SiBAsS [Pccm] by ML-HSE06 -> optical permittivity ε_opt 7.23
Ba2AcBiO6 [R-3] by ML-r2SCAN -> electron effective mass m* 0.56 m0
Sc2Co2Ga [C2/c] by ML-HSE06 -> estimated band-gap energy 0.00 eV
a-Ti–Ge–Te (13 at.% Ti, 24 at.% Ge and 63 at.% Te) by ML-r2SCAN with HSE06's shift (remark: a learned potential made the glass; this method failed a lab check) -> estimated E_Tauc 0.71 eV